Estimates from a network trained on simulations for possibly hypothetical materials (not calculations).

We ran ML-DFT-r2SCAN on RhAl2 (space group I41/amd) and found that its bulk modulus is 159 GPa. We ran ML-DFT-r2SCAN on the (010) surface plane of Ba1 O22 Sn3 V3 (space group Cc) and found that its ionization energy is 7.3 eV. We ran ML-DFT-r2SCAN on the (11-20) surface of BaBiTeO6 (space group P312) and found that its work function is 5.5 eV. When amorphous SiO2/HfO2 with an oxide layer of 50% La and 50% Nb is calculated with ML-DFT-r2SCAN (remark: a learned potential made the glass; this method failed a lab check; the HfO2 is largely crystalline), the threshold shift is -0.37 V. When amorphous GeTeSe (atomic ratio Ge:Te:Se = 22:46:32) is calculated with ML-r2SCAN+rVV10 (remark: a learned potential made the glass), the density is 4.9 g/cm³. We ran ML-r2SCAN+rVV10 with HSE06 band edges on a hydrogen interstitial in Sc1 Se3 Si1 (space group R-3) (at the defect's most favorable μ limit) (remark: further charges may be stable) and found that its formation energy with Fermi level in mid gap is 1.4 eV. We ran ML-r2SCAN+rVV10 on amorphous B–Ca–Al–O (22 at.% B, 20.3 at.% Ca, 1.8 at.% Al and 55.9 at.% O) (remark: a learned potential made the glass) and found that its Young's modulus is 66 GPa. We ran ML-HSE06 with spin–orbit coupling on the Hg0.3125Mg0.6875Se0.9375Te0.0625/InAs0.75Sb0.25 heterojunction on InAs(001) (remark: this method failed a lab check) and found that its hole barrier from the first layer into the second is -1.2 eV. When the (001) surface of Au2InBi (space group Pmmn) is calculated with ML-DFT-r2SCAN, the surface energy is 0.5 J/m2. When Ge2 O6 Ta1 (space group P2_1/c) is calculated with ML-DFT-r2SCAN, the static dielectric constant is 16. When Zn(0001)/Mo-terminated MoC(0001) is calculated with ML-r2SCAN+rVV10 (remark: this method failed a lab check), the work of separation is 3.1 J/m². When Br9 Cs3 I3 Mn4 Na1 (space group R3m) is calculated with ML-r2SCAN+rVV10, the hole mass is 2.4 m_e.